Neural-network predictions for possibly hypothetical materials (not simulated directly):

Compound & Symmetry & Theory & Remark & Highest Γ-point phonon frequency [cm^-1] \\
\hline
BiFeO$_3$ (bismuth iron oxide) & Pnma & ML-r²SCANh & without LO-TO splitting & 615 \\
GdO$_{12}$Y$_7$ & I2$_1$2$_1$2$_1$ & ML-r²SCAN & without LO-TO splitting & 586 \\
Cu$_3$I$_2$O$_4$Sr$_2$ & I4/mmm & ML-PBEsol+U & without LO-TO splitting & 561 \\
Ge$_2$S$_6$Te & P2$_1$ & ML-r²SCAN+rVV10 & without LO-TO splitting & 437 \\
AgInMg$_2$Se$_4$ & Cm & ML-r²SCAN+rVV10 & without LO-TO splitting & 311 \\
AgS$_7$SnY$_3$ & P6$_3$ & ML-r²SCAN & without LO-TO splitting & 388 \\
CrW$_2$ & Cmmm & ML-r²SCAN & without LO-TO splitting & 289 \\
Ba$_4$SSe$_3$ & P4/mmm & ML-r²SCAN+rVV10 & without LO-TO splitting & 180 \\
NiTiO$_3$ (nickel titanium trioxide) & R$\bar{3}$ & ML-HSE & without LO-TO splitting & 722 \\
As$_{11}$Li$_3$ & Cm & ML-r²SCAN & without LO-TO splitting & 338 \\
FeO$_4$Pb & P2/c & ML-r²SCAN+U & without LO-TO splitting & 667 \\
BaMnO$_6$Sb & P$\bar{3}$1c & ML-r²SCAN+U & without LO-TO splitting & 670 \\
As$_3$CoPSnTi$_2$ & P$\bar{1}$ & ML-r²SCAN & without LO-TO splitting & 349 \\
CuMoO$_4$ (cupric molybdate) & C2/c & ML-r²SCANh & without LO-TO splitting & 935 \\
KNbO$_9$Ti$_3$ & Pmn2$_1$ & ML-r²SCAN & without LO-TO splitting & 920 \\
AgSi$_2$Ta & P2$_1$/m & ML-r²SCAN & without LO-TO splitting & 420 \\
Gd$_2$O$_4$SeSi & Pbcm & ML-r²SCAN & without LO-TO splitting & 991 \\
Ba$_2$Cu$_2$NbNdO$_8$ & P4/mmm & ML-r²SCAN & without LO-TO splitting & 727 \\
Na6Th2Te4H12Pd5 & I4/mmm & ML-r²SCAN & without LO-TO splitting & 1946 \\
La$_4$O$_9$Sr$_3$ & R3 & ML-r²SCAN & without LO-TO splitting & 565 \\
Mg$_2$NaSbSe$_4$ & P3 & ML-r²SCAN & without LO-TO splitting & 286 \\
Ti2Nb2O9 & Cmcm & ML-r²SCAN & without LO-TO splitting & 938 \\
SbGeSe3 & R3m & ML-r²SCAN+rVV10 & without LO-TO splitting & 225 \\
As$_2$BaCo & Fmm2 & ML-r²SCAN & without LO-TO splitting & 272 \\